| Formula | Space group | Case | Theory | Remark | Result |
|---|---|---|---|---|---|
| LiFeAu4La6 | C2/m | - | ML-r2SCAN | - | elastic shear modulus 14.7 GPa |
| Ba(110) on YF3(001) (β-YF3 structure) | - | - | ML-r2SCAN+rVV10 | this method failed a lab check | ideal work of separation 0.82 J m⁻² |
| YAsOSe2 | P4/nmm | - | ML-r2SCAN | without LO-TO splitting | ω_max(Γ) 527 cm^-1 |
| Bi(0001) on Pd-ended PdCoO2(0001) (delafossite structure) | - | - | ML-r2SCAN+rVV10 | this method failed a lab check | ideal work of separation 2.54 J m⁻² |
| ReMoFe₂C₄ | I4/mmm | - | ML-PBEsol | - | K0 341 GPa |
| P63/mmc La(0001) on Fm-3m RbH(100) | - | - | ML-r2SCAN+rVV10 with HSE06 band edges | this method failed a lab check | electron barrier height 0.42 eV |
| CdSb-type ZnAs(010) on hexagonal BeO(101̄0) | - | - | ML-r2SCAN+rVV10 with HSE06 band edges | - | ΔEv (ZnAs relative to BeO) 4.01 eV |
| In₂IrY | Cmcm | (023) facet | ML-r2SCAN | - | workfunction 3.81 eV |
| Ga₃NiY₂ | R3̄m | (101̄1) facet | ML-r2SCAN | - | F adsorption energy (r2SCAN) -2.46 eV |
| SbCu on amorphous Al2O3 with 4.5 O/nm² between them | - | - | ML-r2SCAN | a learned potential made the glass; this method failed a lab check | effective metal work function 5.30 eV |
| Si₀.₃₅Te₀.₀₇Se₀.₅₈ glass | - | - | ML-r2SCAN | a learned potential made the glass | DC dielectric constant 6.25 |
| BiAu₇Ba₂ | P4̄m2 | (100) facet | ML-r2SCAN | - | γ_surf 0.59 J m⁻² |
| La₀.₃₁Si₀.₂₇Ge₀.₂₁Al₀.₂₁O₁.₇₄ glass | - | - | ML-r2SCAN+rVV10 | a learned potential made the glass | elastic modulus (E) 80 GPa |
| AlNb₂B₆ | P6/mmm | (303̄2) facet | ML-r2SCAN | - | workfunction 4.39 eV |
| β-Al₀.₇₅In₀.₂₅GaO₃/β-Al₁.₅Ga₀.₅O₃ heterojunction, pseudomorphic on β-Ga₂O₃(2̄01) | - | - | an ML model of a dielectric-dependent hybrid + spin-orbit coupling | this method failed a lab check | ΔEv (β-Al₀.₇₅In₀.₂₅GaO₃ relative to β-Al₁.₅Ga₀.₅O₃) 0.42 eV |
| Hg₃Cu | P6₃/mcm | (101̄2) facet | an ML model of the study of adsorption in HSE06 (starting from r2SCAN's structures) | - | adsorption energy E_ads of H at the HSE06 level 0.36 eV |